## CaMgSi (calcium magnesium silicide) [Pnma], La_{Ca}
ML-r2SCAN with HSE06 band edges results
remark: further charges may be stable
(+1/0) charge transition level above the VBM: 0.26 eV

## NiTaO4 [I4_1md]
ML-PBEsol+U results
static ε_r: 35.4

## MgYO2(O2) [Aem2], (001)-oriented surface
ML-r2SCAN results
VBM depth below vacuum: 5.66 eV

## LiAlGe [F-43m], interstitial Ge
ML-r2SCAN with HSE06 band edges results
remark: further charges may be stable
(+1/0) charge transition level above the VBM: 0.34 eV